Machine-learning estimates, not calculations

## tetragonal WSi₂(101)/tetragonal Na₂HgO₂(001) junction
ML-predicted r²SCAN+rVV10 results
remark: this method failed a lab check: work of separation
separation work: 0.84 J/m2

## cubic AuZn(100)/orthorhombic LaAsTe(001) junction
ML-predicted r²SCAN+rVV10 results
remark: this method failed a lab check: work of separation
separation work: 1.38 J/m2

## tetragonal TaTe₄(100)/hexagonal TiSe(10-10) junction
ML-predicted r²SCAN+rVV10 results
separation work: 1.01 J/m2

## cubic LaTe(100)/orthorhombic YSi(111) junction
ML-predicted r²SCAN+rVV10 results
separation work: 1.32 J/m2

## cubic SrPd₂(111)/fcc Ag(100) junction
ML-predicted r²SCAN+rVV10 results
separation work: 1.78 J/m2

## fcc Au(100)/tetragonal BaS₃(100) junction
ML-predicted r²SCAN+rVV10 results
remark: this method failed a lab check: work of separation
separation work: 0.95 J/m2

## cubic TaIr₃(111)/hexagonal Tc(0001) junction
ML-predicted r²SCAN+rVV10 results
separation work: 6.06 J/m2

## MAX-phase V₂GaC(0001)/tetragonal Pd₄Se(110) junction
ML-predicted r²SCAN+rVV10 results
separation work: 5.24 J/m2

## tetragonal Hf₅Te₄(100)/cubic Cu₃Au(100) junction
ML-predicted r²SCAN+rVV10 results
separation work: 1.58 J/m2

## Pnnm FeAs2(010) on P-3m1 La2O3(0001)
ML-predicted r²SCAN+rVV10 results
separation work: 0.64 J/m2

## orthorhombic CrB(111)/tetragonal MnPd(110) junction
ML-predicted r²SCAN+rVV10 results
separation work: 3.64 J/m2

## TaN(10-10) (P-6m2)/orthorhombic YGe₃(010) junction
ML-predicted r²SCAN+rVV10 results
separation work: 2.56 J/m2

## Pm-3n V3Ge(100) on P6/mmm YSi2(11-20)
ML-predicted r²SCAN+rVV10 results
separation work: 3.02 J/m2

## tetragonal Ba₂Nb₅O₉(001)/cubic SiC₂N₄(100) junction
ML-predicted r²SCAN+rVV10 results
remark: this method failed a lab check: work of separation
separation work: 1.71 J/m2

## Pnma Ru2Si(010) on Pnnm NiSb2(010)
ML-predicted r²SCAN+rVV10 results
separation work: 2.25 J/m2

## fcc Co(100)/tetragonal NiSi₃P₄(100) junction
ML-predicted r²SCAN+rVV10 results
remark: this method failed a lab check: work of separation
separation work: 3.37 J/m2

## β-TeO₃(0001)/rhombohedral Y₆WO₁₂(10-11) junction
ML-predicted r²SCAN+rVV10 results
separation work: 2.32 J/m2

## tetragonal WO₃(001)/pyrochlore Gd₂Ti₂O₇(100) junction
ML-predicted r²SCAN+rVV10 results
separation work: 1.06 J/m2

## P63/mmc RhTe(10-10) on R-3m PdCoO2(01-12)
ML-predicted r²SCAN+rVV10 results
separation work: 0.9 J/m2

## cubic LaSe(100)/perovskite KMgH₃(110) junction
ML-predicted r²SCAN+rVV10 results
remark: this method failed a lab check: work of separation
separation work: 0.79 J/m2

## tetragonal Nb₄N₅(001)/cubic RuAl(100) junction
ML-predicted r²SCAN+rVV10 results
separation work: 3.77 J/m2

## cubic Ni₃Ge(110)/cubic LaH₂(111) junction
ML-predicted r²SCAN+rVV10 results
separation work: 3.09 J/m2

## C15 YNi₂(100)/Chevrel-phase Mo₃Te₄(10-11) junction
ML-predicted r²SCAN+rVV10 results
separation work: 2.23 J/m2

## orthorhombic BaZnOS(110)/tetragonal HgCdTe₂(100) [zincblende (110)] junction
ML-predicted r²SCAN+rVV10 results
separation work: 0.86 J/m2